Estimated by a model fitted to DFT

1. monoclinic gallium(III) oxide, Na at an interstitial site neighboring a Li-for-Ga substitution: ML-estimated HSE06 (remark: shallow levels aren't counted) (2+/+) thermodynamic transition level below the conduction band edge 3.57 eV
2. IGZO [P2/m, #10], F at an interstitial site neighboring an Y-for-Zn substitution, ordered alloy structure: ML-estimated HSE06 (remark: shallow levels aren't counted) (+/0) thermodynamic transition level below the conduction band edge 2.45 eV
3. cubic indium(III) oxide, Cu at an interstitial site neighboring a Mg-for-In substitution: ML-predicted HSE06 (remark: shallow levels aren't counted) (+/0) thermodynamic transition level below the conduction band edge 0.59 eV
4. silicon, Pd at a substitutional site neighboring P at a substitutional site: estimated HSE06 (remark: shallow levels aren't counted) (0/-) thermodynamic transition level below the conduction band edge 0.13 eV
5. aluminum nitride, vanadium at an interstitial site neighboring O at an interstitial site: ML-predicted HSE06 (remark: shallow levels aren't counted) (2+/+) thermodynamic transition level below the conduction band edge 3.97 eV
6. germanium, Li at an interstitial site neighboring Sb at a substitutional site: ML-estimated HSE06 (remark: shallow levels aren't counted) (2+/0) thermodynamic transition level below the conduction band edge 0.11 eV
7. α-aluminum oxide [R-3c, #167], Ti-for-Al substitution neighboring a S-for-O substitution: ML-HSE06 (remark: shallow levels aren't counted) (5+/3+) thermodynamic transition level below the conduction band edge 7.94 eV
8. molybdenite (molybdenum disulphide) [P6_3/mmc, #194], Ni at an interstitial site neighboring a F-for-S substitution: surrogate HSE06 (remark: shallow levels aren't counted) (+/0) thermodynamic transition level below the conduction band edge 0.82 eV
9. 4H-SiC [P63mc], Co on C's site next to O on C's site: ML-estimated HSE06 (remark: shallow levels aren't counted) (0/-) thermodynamic transition level below the conduction band edge 0.67 eV
10. gallium antimonide, F at an interstitial site neighboring an In-for-Ga substitution: ML-predicted HSE06 (remark: shallow levels aren't counted) (+/-) thermodynamic transition level below the conduction band edge 0.71 eV
11. hafnia [Pca2_1, #29], H at an interstitial site neighboring a Be-for-Hf substitution: ML-predicted HSE06 (remark: shallow levels aren't counted) (-/3-) thermodynamic transition level below the conduction band edge 1.39 eV
12. α-quartz silicon dioxide, vacancy on the Si sublattice neighboring an Al-for-Si substitution: ML-HSE06 (remark: shallow levels aren't counted) (2-/3-) thermodynamic transition level below the conduction band edge 2.28 eV